amorphous Al50Si27Ta23 oxide; ML-DFT-r2SCAN (remark: a learned potential made the glass); formation energy: -3.0 eV/atom
AlTlTe2 in I4/mcm, No. 140; ML-DFT-r2SCAN; electronic permittivity by r2SCAN: 10
BiGaZnS in P3m1, No. 156; ML-r²SCAN+D4; formation energy: -0.4 eV/atom
TlPaCaRbCl9 in C2/m, No. 12; ML-r²SCAN+rVV10; hole mass: 4 m_e
Bi (0001)/rutile-type MgF2 (100) interface; ML-r²SCAN+rVV10 with HSE06 band edges; electron barrier: 2.3 eV
In0.25Ga0.75As0.1875Sb0.8125/InAs heterojunction (substrate: Al0.3125Ga0.6875Sb(001)); ML-HSE06 + spin-orbit coupling (remark: this method failed a lab check); hole barrier from the first layer into the second: 0.5 eV
AlPb5KO12 in C2/m, No. 12; ML-DFT-r2SCAN; electronic permittivity by r2SCAN: 4.7
Ni7RhSi8 in P-1, No. 2, paired Rh-on-Ni and Ni-on-Rh antisites, charge: 0; ML-DFT-r2SCAN; energy to exchange two nearby atoms: 0.1 eV
TiSi2N4 in P4122, No. 91; ML-r²SCANh; electronic permittivity: 7.3
HfCa4O6 in R-3c, No. 167; ML-DFT-HSE06; electronic permittivity: 3.6
Ag (111)/zircon-type YPO4 (100) interface; ML-r²SCAN+rVV10 with HSE06 band edges; electron barrier: 3.6 eV
Mn2Yb in Ama2, No. 40; ML-DFT-r2SCAN; formation energy: 0.0 eV/atom
42.1Ta2O5–41.3TiO2–16.7La2O3 glass (mol%); ML-r²SCAN+rVV10 (remark: a learned potential made the glass); Young's modulus: 93 GPa
P-3m1 Ba5Nb4O15 (0001)/I-42d MgGeP2 (110); ML-r²SCAN+rVV10 (remark: this method failed a lab check); work of separation: 0.5 J/m²
CdCa2P2 in Cmc21, No. 36; ML-r²SCAN+rVV10 (remark: without LO-TO splitting); highest zone-center phonon: 304 cm-1
InGaP2 (001) covered by TiPdGe; ML-DFT-r2SCAN; interface energy: 0.4 J/m²